{"compound": "P6/mmm Li3N(10-10) on R-3m SrNiF6(11-20)", "method": "ML-r²SCAN+rVV10", "remark": "this method failed a lab check", "interfacial work of separation [J/m2]": 2.4}
{"compound": "body-centered cubic Nb(110)/hexagonal WS2(0001) interface", "method": "ML-r²SCAN+rVV10", "remark": "this method failed a lab check", "interfacial work of separation [J/m2]": 1.6}
{"compound": "tetragonal Ta2B(101)/tetragonal Rb2HgO2(001) interface", "method": "ML-r²SCAN+rVV10", "remark": "this method failed a lab check", "interfacial work of separation [J/m2]": 2.6}
{"compound": "orthorhombic Nb2B3(010)/orthorhombic perovskite BaTiO3(010) interface", "method": "ML-r²SCAN+rVV10", "remark": "this method failed a lab check", "interfacial work of separation [J/m2]": 2.1}
{"compound": "tetragonal Sr2TiO4(001)/orthorhombic Sb2Te3(100) interface", "method": "ML-r²SCAN+rVV10", "remark": "this method failed a lab check", "interfacial work of separation [J/m2]": 0.3}
{"compound": "tetragonal Sn(101)/cubic MgAl2O4(100) interface", "method": "ML-r²SCAN+rVV10", "remark": "this method failed a lab check", "interfacial work of separation [J/m2]": 1.0}
{"compound": "hexagonal PrBr3(10-11)/tetragonal Th2N2Te(101) interface", "method": "ML-r²SCAN+rVV10", "remark": "this method failed a lab check", "interfacial work of separation [J/m2]": 0.4}
{"compound": "orthorhombic AlInN2(100) [wurtzite (11-20)]/monoclinic ZnSiO3(100) interface", "method": "ML-r²SCAN+rVV10", "remark": "this method failed a lab check", "interfacial work of separation [J/m2]": 2.4}
{"compound": "cubic LaRu2(111)/trigonal SiO2(01-11) interface", "method": "ML-r²SCAN+rVV10", "remark": "this method failed a lab check", "interfacial work of separation [J/m2]": 2.3}
{"compound": "hexagonal Zn(0001)/corundum-type Mg4Nb2O9(0001) interface", "method": "ML-r²SCAN+rVV10", "remark": "this method failed a lab check", "interfacial work of separation [J/m2]": 0.6}
{"compound": "4H-CdBr2(0001)/trigonal B2O3(01-11) interface", "method": "ML-r²SCAN+rVV10", "remark": "this method failed a lab check", "interfacial work of separation [J/m2]": 0.2}
{"compound": "orthorhombic Cs2S3(010)/cubic VN(100) interface", "method": "ML-r²SCAN+rVV10", "remark": "this method failed a lab check", "interfacial work of separation [J/m2]": 0.5}
{"compound": "B1 LaBi(100)/GdFeO3-type SrRuO3(010) interface", "method": "ML-r²SCAN+rVV10", "remark": "this method failed a lab check", "interfacial work of separation [J/m2]": 2.5}
{"compound": "I4/mcm Mo5Ge3(101) on Fm-3m NiSi2(110)", "method": "ML-r²SCAN+rVV10", "remark": "this method failed a lab check", "interfacial work of separation [J/m2]": 3.2}
{"compound": "trigonal Sc2C(0001)/monoclinic InTaO4(110) interface", "method": "ML-r²SCAN+rVV10", "remark": "this method failed a lab check", "interfacial work of separation [J/m2]": 3.6}
{"compound": "α-Zn2SiO4(21-31)/monoclinic ZrO2(11-1) interface", "method": "ML-r²SCAN+rVV10", "remark": "this method failed a lab check", "interfacial work of separation [J/m2]": 1.6}
{"compound": "bct In(101)/trigonal TiS2(0001) interface", "method": "ML-r²SCAN+rVV10", "remark": "this method failed a lab check", "interfacial work of separation [J/m2]": 0.7}
{"compound": "B35 CoSn(10-10)/hexagonal C(0001) interface, coincidence cell 2", "method": "ML-r²SCAN+rVV10", "remark": "this method failed a lab check", "interfacial work of separation [J/m2]": 0.4}
{"compound": "hexagonal NbSe2(0001)/face-centered cubic Pt(111) interface", "method": "ML-r²SCAN+rVV10", "remark": "this method failed a lab check", "interfacial work of separation [J/m2]": 1.6}
{"compound": "I4/mmm KrF2(101) on P6/mmm HfB2(0001)", "method": "ML-r²SCAN+rVV10", "remark": "this method failed a lab check", "interfacial work of separation [J/m2]": 5.9}
{"compound": "Fm-3m Na2O(111) on R-3c Al2O3(0001)", "method": "ML-r²SCAN+rVV10", "remark": "this method failed a lab check", "interfacial work of separation [J/m2]": 2.1}
{"compound": "cubic YSb(100)/cubic BAs(110) interface", "method": "ML-r²SCAN+rVV10", "remark": "this method failed a lab check", "interfacial work of separation [J/m2]": 0.7}
{"compound": "scheelite-type CaZnF4(001)/B1 ErAs(100) interface", "method": "ML-r²SCAN+rVV10", "remark": "this method failed a lab check", "interfacial work of separation [J/m2]": 1.2}
{"compound": "monoclinic Al2Ge2O7(110)/orthorhombic Ca2SnO4(010) interface", "method": "ML-r²SCAN+rVV10", "remark": "this method failed a lab check", "interfacial work of separation [J/m2]": 1.7}
{"compound": "cubic YPt3(111)/cubic RbI(110) interface, coincidence cell 3", "method": "ML-r²SCAN+rVV10", "remark": "this method failed a lab check", "interfacial work of separation [J/m2]": 0.7}
{"compound": "orthorhombic PdSi(011)/tetragonal CuInS2(110) interface", "method": "ML-r²SCAN+rVV10", "remark": "this method failed a lab check", "interfacial work of separation [J/m2]": 1.3}
{"compound": "monoclinic NbSb2(20-1)/face-centered cubic Al(110) interface", "method": "ML-r²SCAN+rVV10", "remark": "this method failed a lab check", "interfacial work of separation [J/m2]": 1.5}
{"compound": "hexagonal WC(10-10)/trigonal Pr2O2Se(0001) interface", "method": "ML-r²SCAN+rVV10", "remark": "this method failed a lab check", "interfacial work of separation [J/m2]": 1.4}
{"compound": "orthorhombic Rb2PtS2(001)/chalcopyrite CuInTe2(001) interface", "method": "ML-r²SCAN+rVV10", "remark": "this method failed a lab check", "interfacial work of separation [J/m2]": 0.4}
{"compound": "P63/mmc WSe2(0001) on Pca21 Bi2MoO6(100)", "method": "ML-r²SCAN+rVV10", "remark": "this method failed a lab check", "interfacial work of separation [J/m2]": 0.3}
{"compound": "cubic ScAl3(100)/cubic La2O3(110) interface", "method": "ML-r²SCAN+rVV10", "remark": "this method failed a lab check", "interfacial work of separation [J/m2]": 1.3}
{"compound": "cubic CeO2(110)/orthorhombic inverse perovskite Sr3SiO(001) interface, coincidence cell 2", "method": "ML-r²SCAN+rVV10", "remark": "this method failed a lab check", "interfacial work of separation [J/m2]": 1.5}